Estimated by a model fitted to DFT

| Crystal | Symmetry | Case | Functional | Remark | Result |
|---|---|---|---|---|---|
| m-HfO₂ | - | C-Fe pair (Cᵢ–Feᵢ) | ML-predicted hybrid DFT (HSE06) | - | E_bind for Cᵢ•••• + Feᵢ•• → (Cᵢ-Feᵢ)•••••• (positive if bound) -1.31 eV |
| GaAs | - | Lu-Sn pair (Lu_Ga–Sn_Ga) | ML-hybrid DFT (HSE06) | - | E_bind for neutral defects (positive if bound) -0.02 eV |
| GaN | - | Fe-K pair (Fe_Ga–Kᵢ) | estimated hybrid DFT (HSE06) | shallow levels aren't counted | E_CBM - E(0/+) 1.13 eV |
| ZnSe | - | Mo–vacancy pair moving on the Zn sublattice, charge state -1 | surrogate hybrid DFT (HSE06) | - | migration barrier 1.8 eV |
| 4H-SiC | - | As-F pair (As_C–F_C) | estimated hybrid DFT (HSE06) | shallow levels aren't counted | E_CBM - E(+/2+) 0.83 eV |
| θ-Al₂O₃ | #12 | Nb–vacancy pair moving on the Al sublattice, charge state -1 | surrogate hybrid DFT (HSE06) | - | migration barrier 3 eV |
| wurtzite AlN | P63mc | P on Al's site next to interstitial H | ML-estimated hybrid DFT (HSE06) | - | E_bind for P_Al•• + Hᵢ′ → (P_Al-Hᵢ)• (positive if bound) 1.97 eV |
| 2H-WSe₂ | - | Al-Zr pair (Al_W–Zr_W) | estimated hybrid DFT (HSE06) | - | E_bind for Al_W′ + Zr_W′ → (Al_W-Zr_W)′′ (positive if bound) -0.02 eV |